Learned estimates of DFT results for materials that may not exist:

ML-r²SCAN gives Sr0.92B0.08O0.45N0.4 glass (remark: a learned potential made the glass) a static dielectric constant of 15.5.
an ML model of the study of adsorption in HSE06+D4 (starting from r2SCAN's structures) predicts that the (113) surface of Be5Zn7AsP7 in P-4m2 has an adsorption energy of CO by HSE06+D4 of -0.75 eV.
ML-r²SCAN predicts that a Ti6MnVO7(01-15) slab in R3 has a work function of 3.24 eV.
ML-r²SCAN gives BaCa3Au in Pm-3m a plasma frequency of 2.72 eV.
ML-r2SCAN on a learned potential's paths gives Cu diffusion via vacancies in Cu6Mn5 in C2/c (path: the easiest) a migration barrier of 0.76 eV.
ML-r2SCAN on a learned potential's paths gives Gd diffusion via vacancies in Gd2O3 in P-42_1c (ion charge: 3, path: the easiest) a migration barrier of 2.27 eV.
ML-r2SCAN+rVV10 with HSE06 band edges predicts that Pd2Si(0001)/Ba3As14(001) (remark: this method failed a lab check) has an electron barrier of 0.79 eV.
ML-r2SCAN with hybrid band edges predicts that the a-La0.8Sc0.2O1.5/InAlAs2 interface (remark: a learned potential made the glass; this method failed a lab check) has an electron barrier of 1.89 eV.
ML-r2SCAN+rVV10 gives amorphous Ta72Ga20Si8 oxide (remark: a learned potential made the glass) a formation energy of -2.86 eV/atom.
ML-RPBE predicts that the (111) surface of PaCuSi in P4/nmm has an adsorption energy of H by RPBE of -0.55 eV.
ML-r2SCAN+rVV10 predicts that Co(0001) on WO2(100) (tugarinovite type) (remark: this method failed a lab check) has a work of separation of 2.11 J/m².
ML-r2SCAN with HSE06 band edges predicts that Th on Rb's site in Rb4ThSe4O16 in C2/c (remark: further charges may be stable) has a transition level above valence band (+1/0) of 3.89 eV.
ML-r²SCAN gives Ag with Tc in solid solution (750 K) a free energy of segregation to grain boundaries of -0.03 eV.
ML-r2SCAN+rVV10 with HSE06 band edges gives SrTl(110)/monoclinic Ga2O3(100) (remark: this method failed a lab check) an electron barrier of 0.01 eV.
ML-HSE06 gives Fr2LiPuI6 in Fm-3m an estimated band gap of 2.93 eV.
ML-HSE06 predicts that Au5Ca2Ga in P1 has an estimated band gap of 0.00 eV.